Surrogate-model predictions

F-43m SiC(110)/Cmcm SnSe(010) was studied in estimated r2SCAN+rVV10, where its separation work equals 1.32 J/m².

Within estimated r2SCAN+rVV10, P63/mmc Ti3AlC2(0001) on R-3c Al2O3(0001) (remark: this method failed a lab check: work of separation) is found to have a separation work of 2.1 J/m².

Fm-3m Co2MnAl(100)/Pm-3m TaIr3(111) was studied in estimated r2SCAN+rVV10, where its separation work equals 5.02 J/m².

Within estimated r2SCAN+rVV10, Cmmm Ta5B6(010)/I4/mmm MoSi2(101) is found to have a separation work of 4.73 J/m².